Surrogate-model predictions

β-Ga2O3, substitutional Ag on the Ga site paired with the O_i defect at nearest-neighbour distance by surrogate HSE06 -> binding energy (positive if they attract) (Fermi level at the host's own trapped hole's level) 0.69 eV
rutile TiO2, Ga_Ti-Ni_i pair by ML-HSE06 -> pair binding energy (Ga_Ti(+1) + Ni_i(+2) → Ga_Ti–Ni_i(+3)) 0.33 eV
wurtzite GaN, vacancy of N next to interstitial F by ML-estimated HSE06 -> energy lowering upon pairing, v_N(+1) + F_i(-1) → v_N–F_i(0) 1.72 eV
4H-SiC [P63mc], single Cl atom replacing C in the first coordination shell of a single As atom replacing C by ML-predicted HSE06 (remark: shallow levels aren't counted) -> ε(+1/0) above the valence band maximum 2.48 eV
hexagonal BN, complex of interstitial vanadium and interstitial Co by ML-hybrid DFT (HSE06) -> binding energy E_b for Co_i^0 + vanadium_i^1- → (Co_i-vanadium_i)^1- (energy cost of separating the pair) 1.7 eV
germanium, O on Ge's site next to interstitial Li by ML-HSE06 -> complex binding energy for total charge -1 1.34 eV
HfZrO4 [Pc], K substituting for Zr directly beside Ba substituting for Zr, an ordered alloy by ML-predicted HSE06 -> binding energy (positive if they attract) (Ba_Zr(-2) + K_Zr(-3) → Ba_Zr–K_Zr(-5)) -0.37 eV
zinc-blende GaP [F-43m], Ca_Ga-Cl_P complex by surrogate HSE06 -> energy released by the reaction Ca_Ga(-1) + Cl_P(+2) → Ca_Ga–Cl_P(+1) 1.35 eV
monoclinic HfO2 [P21/c], In_Hf substitutional defect in the first coordination shell of a single N interstitial by surrogate HSE06 -> fixed-charge binding energy (q = +2) 1.35 eV
monoclinic ZrO2, nearest-neighbor pair of interstitial Mn and substitutional F on the O sublattice by ML-HSE06 (remark: shallow levels aren't counted) -> thermodynamic charge transition level (0/-1) from the valence band 5.2 eV
Si [Fd-3m], interstitially diffusing W, q = 0, diamond-cubic by estimated r2SCAN -> migration barrier 1.97 eV
wurtzite BeO, Sc replacing a Be atom next to an extra, interstitial Li atom by surrogate HSE06 (remark: shallow levels aren't counted) -> transition level above valence band (-1/-2) 8.71 eV
rock-salt TiN, Zn_N–V_N pair by estimated r2SCAN -> migration barrier 3.37 eV
LaAlO3 [R-3c], Br migration by the interstitial mechanism, rhombohedral, charge +1 by surrogate HSE06 -> migration barrier 1.59 eV
2H-WSe2 [P63/mmc], Ca on W's site next to a vacancy of W by ML-estimated HSE06 -> neutral-state association energy 2.46 eV
α-Al2O3 [R-3c], Ge on Al's site next to interstitial vanadium (V, which isn't a vacancy) by estimated HSE06 -> association energy (Ge_Al^{-} + vanadium_i^{-} -> (Ge_Al-vanadium_i)^{2-}, energy released on pairing) 1.9 eV